Surrogate-model predictions

Q: What does surrogate r2SCAN+rVV10 give for Pm-3m HfRu(111) on Fd-3m YRh2(111)?
A: The work of separation W_sep is 3.61 J m-2.

Q: What does surrogate r2SCAN+rVV10 give for trigonal Mg₃Sb₂(101̄1) covered by cubic LaS(100) (remark: this method failed a lab check: work of separation)?
A: The work of separation W_sep is 0.89 J m-2.

Task: estimate the surrogate r2SCAN+rVV10 result for tetragonal Gd₂BiO₂(101) covered by cubic VIr₃(100).
Answer: work of separation W_sep 2.68 J m-2

Task: estimate the surrogate r2SCAN+rVV10 result for Ta₂C(011̄1) with a Pd(111) overlayer (remark: this method has passed no lab check, and failed one on pairs that react).
Answer: work of separation W_sep 4.31 J m-2

Q: What does surrogate r2SCAN+rVV10 give for C2/m Ni3Sn4(20-1) on Pmmn TaNi3(010)?
A: The work of separation W_sep is 3.56 J m-2.

Task: estimate the surrogate r2SCAN+rVV10 result for Zr-terminated Zr₂SnC(0001) with a Sn(100) overlayer (remark: this method has passed no lab check, and failed one on pairs that react).
Answer: work of separation W_sep 3.22 J m-2

Q: What does surrogate r2SCAN+rVV10 give for rhombohedral Bi₂Te₃(0001) covered by monoclinic HfSe₃(001)?
A: The work of separation W_sep is 0.28 J m-2.

Task: estimate the surrogate r2SCAN+rVV10 result for hexagonal YSi₂(101̄0) covered by cubic ZrRh₃(110).
Answer: work of separation W_sep 4.56 J m-2

Q: What does surrogate r2SCAN+rVV10 give for cubic Bi₂Ir₂O₇(111) covered by W(111) (Pm3̄n)?
A: The work of separation W_sep is 4.63 J m-2.

Q: What does surrogate r2SCAN+rVV10 give for Ti₂N(101) with a K(110) overlayer (remark: this method has passed no lab check, and failed one on pairs that react)?
A: The work of separation W_sep is 0.78 J m-2.

Task: estimate the surrogate r2SCAN+rVV10 result for orthorhombic Ba₃GeO(010) covered by tetragonal HfSiS(001) (remark: this method failed a lab check: work of separation).
Answer: work of separation W_sep 0.78 J m-2

Task: estimate the surrogate r2SCAN+rVV10 result for cubic KHgF₃(110) covered by orthorhombic Ag₂GeO₃(011).
Answer: work of separation W_sep 0.98 J m-2

Task: estimate the surrogate r2SCAN+rVV10 result for orthorhombic HfTe₅(010) covered by tetragonal MnPt(110).
Answer: work of separation W_sep 1.11 J m-2

Q: What does surrogate r2SCAN+rVV10 give for rhombohedral Ag₃AsSe₃(112̄0) covered by cubic HoHg(110) (remark: this method failed a lab check: work of separation)?
A: The work of separation W_sep is 2 J m-2.

Task: estimate the surrogate r2SCAN+rVV10 result for cubic SrTe(100) covered by tetragonal Sn(100) (remark: this method failed a lab check: work of separation).
Answer: work of separation W_sep 0.48 J m-2

Task: estimate the surrogate r2SCAN+rVV10 result for hexagonal Li₃P(0001) covered by cubic DyH₂(111) (remark: this method failed a lab check: work of separation).
Answer: work of separation W_sep 0.84 J m-2

Task: estimate the surrogate r2SCAN+rVV10 result for Pm-3m Pd3Sn(100) on Fm-3m KI(100) (remark: this method failed a lab check: work of separation).
Answer: work of separation W_sep 0.81 J m-2

Task: estimate the surrogate r2SCAN+rVV10 result for Fm-3m TiN(100) on Pm-3m VRh3(100).
Answer: work of separation W_sep 3.01 J m-2

Q: What does surrogate r2SCAN+rVV10 give for tetragonal AuI(001) covered by orthorhombic SrRuO₃(010) (remark: this method failed a lab check: work of separation)?
A: The work of separation W_sep is 0.62 J m-2.

Task: estimate the surrogate r2SCAN+rVV10 result for orthorhombic PbZrO₃(100) covered by cubic KI(110).
Answer: work of separation W_sep 0.39 J m-2

Task: estimate the surrogate r2SCAN+rVV10 result for Ibam V6Si5(110) on Pm-3m YbPd(111).
Answer: work of separation W_sep 3.48 J m-2

Task: estimate the surrogate r2SCAN+rVV10 result for cubic ZnSe(110) covered by tetragonal ZrAl₃(101) (remark: this method failed a lab check: work of separation).
Answer: work of separation W_sep 1.31 J m-2

Task: estimate the surrogate r2SCAN+rVV10 result for cubic Nb₃Sn(111) covered by hexagonal LiPd(0001).
Answer: work of separation W_sep 3.59 J m-2

Task: estimate the surrogate r2SCAN+rVV10 result for cubic CoSi₂(110) covered by orthorhombic NbB(001).
Answer: work of separation W_sep 3.8 J m-2

Q: What does surrogate r2SCAN+rVV10 give for P63/mmc Ru(0001) on Pnma LaFeO3(110) (remark: this method failed a lab check: work of separation)?
A: The work of separation W_sep is 1.46 J m-2.

Task: estimate the surrogate r2SCAN+rVV10 result for Pm-3m CoGa(110) on Pm-3m Ca3SnO(110) (remark: this method failed a lab check: work of separation).
Answer: work of separation W_sep 1.36 J m-2

Q: What does surrogate r2SCAN+rVV10 give for BaO(001) with a Zr(0001) overlayer (remark: this method failed a lab check: a work of adhesion's change between two substrates)?
A: The work of separation W_sep is 1.6 J m-2.

Task: estimate the surrogate r2SCAN+rVV10 result for tetragonal MgF₂(110) covered by orthorhombic Co₂Si(101) (remark: this method failed a lab check: work of separation).
Answer: work of separation W_sep 0.74 J m-2

Task: estimate the surrogate r2SCAN+rVV10 result for CaSnO₃(001) with a Re(0001) overlayer (remark: this method failed a lab check: a work of adhesion's change between two substrates).
Answer: work of separation W_sep 2.31 J m-2

Task: estimate the surrogate r2SCAN+rVV10 result for cubic Ta(100) covered by hexagonal Nb₂AlC(0001).
Answer: work of separation W_sep 4.31 J m-2

Q: What does surrogate r2SCAN+rVV10 give for cubic Ta(110) covered by hexagonal Cr₂AlC(0001)?
A: The work of separation W_sep is 5.55 J m-2.

Q: What does surrogate r2SCAN+rVV10 give for cubic CdTe(111)A covered by rhombohedral La₄Ti₃O₁₂(0001)?
A: The work of separation W_sep is 0.43 J m-2.